Estimates for ideal, clean interfaces

Compound & Functional & Remark & Work of separation [J/m²] \\
\hline
R-3m SrSn2As2(0001) on P63/mmc InGaO3(0001) & ML-r2SCAN+rVV10 & this method failed a lab check: work of separation & 0.48 \\
CsCl-type HoHg(110)/cubic NaCl(100) interface & ML-r2SCAN+rVV10 & this method failed a lab check: work of separation & 0.41 \\
cubic TiRu(100)/rock-salt LiF(100) interface & ML-r2SCAN+rVV10 & this method failed a lab check: work of separation & 0.56 \\
α-CdP$_2$(100)/Ruddlesden-Popper Ca$_3$Ti$_2$O$_7$(100) interface & ML-r2SCAN+rVV10 & - & 0.77 \\
hexagonal SrPd$_5$(0001)/CsCl-type TmTl(111) interface & ML-r2SCAN+rVV10 & - & 3.96 \\
rhombohedral Ti$_2$O$_3$(0001)/hexagonal Ti(0001) interface & ML-r2SCAN+rVV10 & - & 3.63 \\
Pm-3m Fe4N(111) on R-3m Cs2O(0001) & ML-r2SCAN+rVV10 & this method failed a lab check: work of separation & 0.54 \\
MAX-phase Zr$_2$InN(0001)/palmierite-type Ba$_3$P$_2$O$_8$(0001) interface & ML-r2SCAN+rVV10 & this method failed a lab check: work of separation & 0.45 \\
cubic Ir(111)/orthorhombic LaInO$_3$(110) interface & ML-r2SCAN+rVV10 & this method failed a lab check: work of separation & 1.59 \\
α-Ti$_3$SiC$_2$(0001)/hexagonal Mo$_2$GaC(0001) interface & ML-r2SCAN+rVV10 & - & 6.06 \\
wurtz-stannite Cu$_2$CdSiS$_4$(010)/trigonal SnS$_2$(0001) interface & ML-r2SCAN+rVV10 & - & 0.3 \\
hexagonal Hf$_5$Si$_3$(10-10)/cubic GaAs(110) interface & ML-r2SCAN+rVV10 & this method failed a lab check: work of separation & 2.48 \\